Estimates for ideal, clean interfaces

{"compound": "Fm-3m ThN(100) on I222 Ag2BaSnSe4(001)", "method": "estimated r2SCAN+rVV10", "remark": "this method failed a lab check: work of separation", "work per unit area to separate the interface into two free surfaces [J/m2]": 1.6}
{"compound": "P63/m Nb3Se4(10-10) on Fm-3m CaO(100)", "method": "estimated r2SCAN+rVV10", "remark": "this method failed a lab check: work of separation", "work per unit area to separate the interface into two free surfaces [J/m2]": 1.2}